Surrogate-model predictions

Formula, Space group, Case, Functional, Remark, Result
wurtzite BeO, P63mc, C on O's site next to S on O's site, ML-predicted HSE06 hybrid DFT, shallow levels aren't counted, transition level below conduction band (+4/+3) 8.6 eV
α-quartz GeO2, No. 152, magnesium–iron complex (Mg_Ge–Fe_Ge), ML-predicted HSE06 hybrid DFT, shallow levels aren't counted, transition level below conduction band (-1/-2) 2.22 eV
alpha-Al2O3, No. 167, lithium–hafnium complex (Li_i–Hf_Al), surrogate HSE06 hybrid DFT, shallow levels aren't counted, transition level below conduction band (0/-1) 0.81 eV
anatase (TiO2), -, sodium–sulfur complex (Na_i–S_O), ML-estimated HSE06 hybrid DFT, shallow levels aren't counted, transition level below conduction band (+7/+5) 1.96 eV